formula; space group; case; method; remark; result
K8La3Sc3U2S16; C2/m; -; ML-HSE06 hybrid DFT; -; predicted energy band gap 1.08 eV
UGeGa2; Cmcm; -; ML-r2SCAN meta-GGA; -; bulk elastic modulus 83 GPa
Sr6C3I2Br4N6; P-1; -; ML-r²SCAN+rVV10; -; m_h* 5.5 m₀
SrB2S4; Fddd; -; ML-r2SCAN meta-GGA; -; ε_s 8.0
KB(CO3)2; C2/c; -; ML-r²SCAN and HSE06; -; optical dielectric constant 2.26
GaSb/GaAs heterojunction (substrate: GaAs(001)); -; -; ML-HSE06+SOC; this method failed a lab check; CBO (GaAs − GaSb) -0.17 eV
orthorhombic CdP2(100) deposited on tetragonal ZnP2(001); -; -; ML-r²SCAN+rVV10 with HSE06 band edges; -; VBO (CdP2 − ZnP2) 0.22 eV
C18H18Cl4O6; P1; -; ML-HSE06 hybrid DFT; -; predicted energy band gap 4.01 eV
Ba3MgU2O9; P-3m1; -; ML-r²SCAN+U; -; predicted energy band gap 2.57 eV
Ti2VIn; Fm-3m; -; ML-r2SCAN meta-GGA; -; resistivity ρ at 300 K 69 μΩ cm
BaCo(SeO4)2; P-1; at 300 K; ML-r²SCAN+U; -; k_L (no isotope scattering) 1.36 W/(m K)
amorphous B0.6P0.4O1.9 on 4H-SiC; -; -; ML-r²SCAN with hybrid band edges; "a learned potential made the glass; this method failed a lab check"; conduction band discontinuity (barrier for electrons) 4.42 eV
TaNi2/Si(110) interface, with C segregated at the interface; -; -; ML-r²SCAN with HSE06 band edges; this method failed a lab check; Schottky barrier Φ_n 0.56 eV
CaY2S4; Pnma; Tb-for-Ca substitution, in the growth that favours it most; ML-r²SCAN with HSE06 band edges; further charges may be stable; defect formation energy at mid-gap -1.13 eV
amorphous Ge83Ti17 oxide; -; -; ML-r²SCAN with HSE06's shift; "a learned potential made the glass; this method failed a lab check"; predicted Tauc gap energy E_T 4.95 eV
Be4ZnHgTe6(001) surface; C2/m; -; ML-r²SCAN+rVV10; -; surface energy 0.41 J/m2
Nb2MoB2(111) surface; P4/mbm; -; ML-r2SCAN meta-GGA; -; surface energy 3.36 J/m2
BaSnO3/Sr0.5Ba0.5ZrO3 heterojunction (substrate: SrZrO3(001)); -; -; an ML model of a dielectric-dependent hybrid+SOC; this method failed a lab check; CBO (Ba0.5Sr0.5ZrO3 − BaSnO3) 2.52 eV
largely disordered MoCa/a-ZrO2 interface, interfacial oxygen 2 nm⁻²; -; -; ML-r2SCAN meta-GGA; a learned potential made the glass; rigid work of separation 3.86 J/m2
Cu(111) on Al-ended Ti2AlC(0001) (211 MAX type); -; -; ML-r²SCAN+rVV10; this method failed a lab check; work of separation W_sep 3.29 J/m2
PbSnO3/CaSnO3 heterojunction (substrate: SrTiO3(001)); -; -; an ML model of a dielectric-dependent hybrid+SOC; this method failed a lab check; VBO (PbSnO3 − CaSnO3) 1.32 eV
amorphous Ge21Ga21Si5Se53; -; -; ML-r²SCAN+D3; a learned potential made the glass; formation energy -0.35 eV atom⁻¹
Cs2(UO2)2(SeO4)3(100) surface; P-1; from the bulk band edges; ML-HSE06 hybrid DFT; -; E_vac − E_VBM 8.46 eV
Np3Se4; I-43d; -; ML-r2SCAN meta-GGA; without LO-TO splitting; highest phonon wavenumber at q = 0 (without LO–TO splitting) 167 cm^-1